BaₓPb₁₋ₓHfO₃ (x = 0.5)–BaₓSr₁₋ₓHfO₃ (x = 0.5) heterointerface grown on NdScO₃(001)
functional: an ML model of a dielectric-dependent hybrid + spin-orbit coupling
remark: this method failed a lab check
barrier height for holes going from Ba₀.₅Pb₀.₅HfO₃ to Ba₀.₅Sr₀.₅HfO₃: 0.96 eV

SrSnO₃–PbHfO₃ heterointerface grown on SrSn₀.₂₅Ti₀.₇₅O₃(001)
functional: an ML model of a dielectric-dependent hybrid + spin-orbit coupling
remark: this method failed a lab check
barrier height for holes going from SrSnO₃ to PbHfO₃: -1.55 eV

Ba₀.₅Sr₀.₅Hf₀.₇₅Ti₀.₂₅O₃–NaTaO₃ heterointerface grown on Ba₀.₅Pb₀.₅SnO₃(001)
functional: an ML model of a dielectric-dependent hybrid + spin-orbit coupling
remark: this method failed a lab check
barrier height for holes going from Ba₀.₅Sr₀.₅Hf₀.₇₅Ti₀.₂₅O₃ to NaTaO₃: -0.26 eV

SrₓCa₁₋ₓSnO₃ (x = 0.5)–Ba₀.₅Pb₀.₅Zr₀.₇₅Hf₀.₂₅O₃ heterointerface grown on BaZr₀.₅Sn₀.₅O₃(001)
functional: an ML model of a dielectric-dependent hybrid + spin-orbit coupling
remark: this method failed a lab check
barrier height for holes going from Sr₀.₅Ca₀.₅SnO₃ to Ba₀.₅Pb₀.₅Zr₀.₇₅Hf₀.₂₅O₃: -1.00 eV

K0.5Ag0.5NbO3/KNbO3 on AgTaO3(001)
functional: an ML model of a dielectric-dependent hybrid + spin-orbit coupling
remark: this method failed a lab check
barrier height for holes going from K₀.₅Ag₀.₅NbO₃ to KNbO₃: 0.42 eV

β-Al1.5Ga0.5O3/β-AlIn0.5Ga0.5O3 on β-Ga2O3(001)
functional: an ML model of a dielectric-dependent hybrid + spin-orbit coupling
remark: this method failed a lab check
barrier height for holes going from β-Al₁.₅Ga₀.₅O₃ to β-AlIn₀.₅Ga₀.₅O₃: -0.35 eV

β-Al₀.₂₅In₀.₅Ga₁.₂₅O₃–β-Al₁.₂₅In₀.₂₅Ga₀.₅O₃ heterointerface grown on β-Al₀.₇₅In₀.₅Ga₀.₇₅O₃(010)
functional: an ML model of a dielectric-dependent hybrid + spin-orbit coupling
remark: this method failed a lab check
barrier height for holes going from β-Al₀.₂₅In₀.₅Ga₁.₂₅O₃ to β-Al₁.₂₅In₀.₂₅Ga₀.₅O₃: 0.25 eV

β-(AlₓGa₁₋ₓ)₂O₃ (x = 0.375)–β-(AlₓGa₁₋ₓ)₂O₃ (x = 0.75) heterointerface grown on β-Al₁.₅In₀.₂₅Ga₀.₂₅O₃(010)
functional: an ML model of a dielectric-dependent hybrid + spin-orbit coupling
remark: this method failed a lab check
barrier height for holes going from β-Al₀.₇₅Ga₁.₂₅O₃ to β-Al₁.₅Ga₀.₅O₃: 0.17 eV

BaₓCa₁₋ₓZrO₃ (x = 0.5)–LaScO₃ heterointerface grown on LaAlO₃(001)
functional: an ML model of a dielectric-dependent hybrid + spin-orbit coupling
remark: this method failed a lab check
barrier height for holes going from Ba₀.₅Ca₀.₅ZrO₃ to LaScO₃: -0.51 eV

AgTaO3/PbHf0.25Sn0.75O3 on LaScO3(001)
functional: an ML model of a dielectric-dependent hybrid + spin-orbit coupling
remark: this method failed a lab check
barrier height for holes going from AgTaO₃ to PbHf₀.₂₅Sn₀.₇₅O₃: 0.03 eV

BaTiO₃–BaSnₓTi₁₋ₓO₃ (x = 0.25) heterointerface grown on BiInO₃(001)
functional: an ML model of a dielectric-dependent hybrid + spin-orbit coupling
remark: this method failed a lab check
barrier height for holes going from BaTiO₃ to BaSn₀.₂₅Ti₀.₇₅O₃: 0.33 eV

KₓNa₁₋ₓNbO₃ (x = 0.5)–NaTaO₃ heterointerface grown on Ba₀.₅Pb₀.₅TiO₃(001)
functional: an ML model of a dielectric-dependent hybrid + spin-orbit coupling
remark: this method failed a lab check
barrier height for holes going from K₀.₅Na₀.₅NbO₃ to NaTaO₃: 0.25 eV

SrHfO₃–KTaₓNb₁₋ₓO₃ (x = 0.25) heterointerface grown on LaYO₃(001)
functional: an ML model of a dielectric-dependent hybrid + spin-orbit coupling
remark: this method failed a lab check
barrier height for holes going from SrHfO₃ to KTa₀.₂₅Nb₀.₇₅O₃: -0.67 eV

β-Al0.5Ga1.5O3/β-Al1.5In0.5O3 on β-Al0.25Ga1.75O3(010)
functional: an ML model of a dielectric-dependent hybrid + spin-orbit coupling
remark: this method failed a lab check
barrier height for holes going from β-Al₀.₅Ga₁.₅O₃ to β-Al₁.₅In₀.₅O₃: 0.31 eV

LaScO₃–CaₓPb₁₋ₓSnO₃ (x = 0.5) heterointerface grown on BiInO₃(001)
functional: an ML model of a dielectric-dependent hybrid + spin-orbit coupling
remark: this method failed a lab check
barrier height for holes going from LaScO₃ to Ca₀.₅Pb₀.₅SnO₃: -0.58 eV

Ba0.5Pb0.5HfO3/BiLuO3 on KTaO3(001)
functional: an ML model of a dielectric-dependent hybrid + spin-orbit coupling
remark: this method failed a lab check
barrier height for holes going from Ba₀.₅Pb₀.₅HfO₃ to BiLuO₃: -0.58 eV